A machine-learned model estimated all of the following values to approximate the stated functional; they are not calculations or measurements. Some random noise has been added.

Question: For the nearest-neighbour pair of a single Fe adatom and an extra Zr atom on the monolayer in MoTe₂ monolayer (remark: all defects neutral), what is the binding energy in ML-HSE06 hybrid DFT? Answer: 1.5 eV.
Property: binding energy (positive if they attract) (between neutral defects); system: the O_i-Se_As associate in zinc-blende AlAs (#216); ML-HSE06 hybrid DFT value: 1.82 eV.
The pair stabilization energy (energy saved by combining two neutral defects into a neutral complex) for one Cr atom adsorbed on the sheet immediately neighbouring an adsorbed Mo atom in MoTe₂ monolayer, according to ML-HSE06 hybrid DFT, is -0.4 eV.
The complex binding energy (> 0 is attractive) for neutral pair from neutral constituents for N_Ge–C_Si in zinc-blende SiGe (F-43m, no. 216, ordered alloy structure), according to ML-HSE06 hybrid DFT, is 0.8 eV.
Modelling the Zrᵢ–Mnᵢ center in zinc-blende Si₀.₅Ge₀.₅ (ordered alloy structure) with ML-HSE06 hybrid DFT, one finds that the pairing energy (neutral defects, isolated defects minus complex) is 1.32 eV.
Entry for the defect in α-germanium made by adding one Mo atom in an interstitial position to the vacancy-centred InV cluster: ML-HSE06 hybrid DFT trap binding energy (last interstitial only, all species neutral, positive if trapped) = about 2.2 eV.
ML-r2SCAN meta-GGA minimum segregation energy (interface minus semiconductor interior, at the most favourable site) for an interface between Zn and Si(100) containing an extra N atom between lattice sites (remark: an idealized interface): about -1.7 eV.
